Compound  Symmetry  Theory  Refractive index at a wavelength of 589 nm
AlBMgO4  C2/m, monoclinic  ML-r²SCAN shifted to the HSE06 gap  1.66
La3N8P2Pa  P-3m1, trigonal  ML-r²SCAN shifted to the HSE06 gap  2.65
diholmium tritelluride (Ho2Te3)  Fddd, orthorhombic  ML-r²SCAN+rVV10 shifted to the HSE06 gap  3.59
Ca6N2Se3  R-3c, rhombohedral  ML-r²SCAN+rVV10 shifted to the HSE06 gap  2.43
In5Se3S  P21/m  ML-r²SCAN+rVV10 shifted to the HSE06 gap  3.65
Sr3MgCl4F4  P4mm  ML-r²SCAN shifted to the HSE06 gap  1.68
O6PdSrTe  P312, trigonal  ML-r²SCAN+rVV10 shifted to the HSE06 gap  2.18
MgO6Sr2Te  C2/m, monoclinic  ML-r²SCAN shifted to the HSE06 gap  1.87
titanium(II) fluoride (TiF2)  Cmcm, orthorhombic  an ML model of an independent-particle absorption spectrum (r²SCAN, shifted to HSE06's gap)  2.05
AgCoS2  R-3m, rhombohedral  ML-r²SCAN shifted to the HSE06 gap  3.79
P2PtRb2  Cmcm, orthorhombic  ML-r²SCAN+rVV10 shifted to the HSE06 gap  3.60
BiCuO5P  P-1, triclinic  ML-r²SCAN+U shifted to the HSE06 gap  1.94